Tl₂Np₂O₇ in C2/m, (201̄)-oriented surface, from the bulk band edges by ML-HSE06 => ionization potential 6.35 eV
C₁₀H₈N₄I₄ in P1̄, (001)-oriented surface, from the bulk band edges by ML-HSE06 => ionization potential 5.79 eV